Estimated by a model fitted to DFT

ML-HSE06 predicts that diffusion of oxygen-site carbon via oxygen vacancies in α-quartz GeO2 [P3121] (q=-2) has a migration barrier of 3.62 eV. estimated r2SCAN predicts that diffusion of oxygen-site arsenic via oxygen vacancies in corundum Al2O3 [R-3c] (q=+3) has a migration barrier of 2.63 eV. ML-HSE06 gives diffusion of carbon-site zirconium via carbon vacancies in 4H-SiC [P63mc] (q=-1) a migration barrier of 5.16 eV. estimated r2SCAN gives Br_i migration in rutile SnO2 [P42/mnm] (q=-1) a migration barrier of 0.39 eV. ML-r2SCAN predicts that W_i migration in monoclinic ZrO2 [P21/c] (q=+4) has a migration barrier of 2.39 eV. ML-predicted r2SCAN predicts that La_i migration in zincblende BAs [F-43m] (q=+3) has a migration barrier of 2.35 eV.